Q: What does ML-r²SCAN+rVV10 give for monolayer MoTe2 on Zn(10-10)?
A: The unrelaxed work of separation is 0.4 J/m².

Task: estimate the ML-r2SCAN result for ScRu in contact with diamond(111).
Answer: interface energy 2.4 J/m²

Q: What does ML-r²SCAN0 give for GaIn₂Ca₃F₁₅ (I4/mmm)?
A: The static dielectric constant is 7.

Q: What does ML-r²SCAN with HSE06 band edges give for a copper monovacancy (VCu) in YCuBaS₃ (Cmcm) (remark: further charges may be stable)?
A: The transition level above valence band (0/-1) is 0.1 eV.

Task: estimate the ML-r²SCAN+rVV10 result for NaCl(110) grown on Al₂Te₃(100) [C2/m] (remark: this method failed a lab check).
Answer: work of separation 0.2 J/m²

Task: estimate the ML-HSE06 result for Ag₂CuLi₃F₁₅ (C2/m).
Answer: estimated band gap 1.9 eV

Task: estimate the ML-PBEsol + spin-orbit coupling result for Mg3Ni16Rh12 (Amm2).
Answer: resistivity at 300 K 21 μΩ cm

Task: estimate the ML-r²SCAN, quasi-harmonic to first order result for Zn₂RuU (Cmcm).
Answer: mean linear thermal expansion at 300 K by r2SCAN 12 10⁻⁶/K

Q: What does an ML model of a dielectric-dependent hybrid + spin-orbit coupling give for the junction between NaSbO₃ and AgTa₀.₅Sb₀.₅O₃, pseudomorphic on LaAlO₃(001) (remark: this method failed a lab check)?
A: The electron barrier from the first layer into the second is 1.2 eV.

Task: estimate the ML model of the study of adsorption in HSE06 (starting from r²SCAN's structures) result for the (31-3) face of InPt (C2/m).
Answer: adsorption energy of H by HSE06 -0.6 eV

Task: estimate the ML-r²SCAN+rVV10 with HSE06 band edges result for an arsenic-on-phosphorus substitution (AsP) in Zn₃BeMgSrP₄ (P3m1) (remark: further charges may be stable).
Answer: transition level above valence band (0/-1) 1.6 eV

Task: estimate the ML-r2SCAN result for a neutral In vacancy in InC (Pnnm) (In-rich).
Answer: formation energy 2.1 eV